Surrogate-model predictions

{"compound": "2H-MoS2", "space_group": "P63/mmc", "system": "complex of Cl in place of one S atom and a Mn interstitial", "method": "ML-estimated HSE06", "remark": "shallow levels aren't counted", "location of ε(+2/+1) above the valence band edge [eV]": 0.56}
{"compound": "alpha-Al2O3", "space_group": "R-3c", "system": "complex of As on the O site and a C_O substitution", "method": "estimated HSE06", "remark": "shallow levels aren't counted", "+3/+2 thermodynamic level (from VBM) [eV]": 2.33}
{"compound": "SiGe, ordered as zinc blende (the real alloy is random)", "system": "complex of interstitial F and an extra, interstitial N atom", "method": "surrogate HSE06", "remark": "shallow levels aren't counted", "0/-2 thermodynamic level (from VBM) [eV]": 0.98}
{"compound": "monoclinic ZrO2", "space_group": "P21/c", "system": "In at a site normally held by Zr and C substituting for O side by side", "method": "estimated HSE06", "remark": "shallow levels aren't counted", "position of the +1/0 level above the VBM [eV]": 3.21}
{"compound": "monoclinic HfO2", "system": "nearest-neighbor pair of interstitial H and Ti in place of one Hf atom", "method": "estimated HSE06", "remark": "shallow levels aren't counted", "location of ε(-2/-3) above the valence band edge [eV]": 5.58}
{"compound": "Si2N2O", "space_group": "Cmc21", "system": "Cd-on-Si substitution directly beside a single N atom replacing O", "method": "ML-estimated HSE06", "remark": "shallow levels aren't counted", "transition level above valence band (-1/-2) [eV]": 3.11}
{"compound": "diamond cubic Si", "space_group": "Fd-3m", "system": "Mg on the Si sublattice and interstitial H side by side", "method": "ML-predicted HSE06", "remark": "shallow levels aren't counted", "thermodynamic charge transition level (0/-1) from the valence band [eV]": 0.32}
{"compound": "tetragonal SrTiO3", "space_group": "I4/mcm", "system": "sodium substituting for strontium beside substitutional bromine on the oxygen sublattice", "method": "estimated HSE06", "remark": "shallow levels aren't counted", "thermodynamic +3/+2 level above the valence band [eV]": 0.41}
{"compound": "bixbyite In2O3", "space_group": "Ia-3", "system": "nearest-neighbour configuration of a single B atom replacing In and a single Si atom replacing In", "method": "estimated HSE06", "remark": "shallow levels aren't counted", "transition level above valence band (+3/+2) [eV]": 0.14}
{"compound": "β-Ga2O3", "system": "one B atom in place of a host Ga atom immediately neighbouring B on the Ga sublattice", "method": "surrogate HSE06", "remark": "shallow levels aren't counted", "thermodynamic +2/+1 level above the valence band [eV]": 0.53}
{"compound": "α-GaN", "system": "complex of Nb at a site normally held by Ga and one Be atom in an interstitial position at nearest-neighbour separation", "method": "surrogate HSE06", "remark": "shallow levels aren't counted", "E(+1/0) − E_VBM [eV]": 3.2}
{"compound": "zinc-blende CdTe", "system": "Ti on Cd's site next to Y on Cd's site", "method": "ML-predicted HSE06", "remark": "shallow levels aren't counted", "transition level above valence band (+3/+1) [eV]": 0.54}
{"compound": "BN", "space_group": "F-43m", "system": "In on B's site next to a vacancy of B", "method": "estimated HSE06", "remark": "shallow levels aren't counted", "transition level above valence band (+1/0) [eV]": 0.61}
{"compound": "A-La2O3", "system": "complex of Si substituting for La and Sn on the La sublattice at nearest-neighbour separation", "method": "ML-estimated HSE06", "remark": "shallow levels aren't counted", "ε(+2/0) above the valence band maximum [eV]": 3.51}
{"compound": "rock-salt MgO", "system": "vacancy on the O sublattice as a nearest neighbour of one Fe atom in place of a host Mg atom", "method": "surrogate HSE06", "remark": "shallow levels aren't counted", "energy of the -1/-2 transition above the valence band top [eV]": 6.49}
{"compound": "ceria (CeO2)", "space_group": "Fm-3m", "system": "cadmium replacing a cerium atom next to an iron atom at an interstitial site", "method": "surrogate HSE06", "remark": "shallow levels aren't counted", "(0/-1) level measured from the valence band maximum [eV]": 2.71}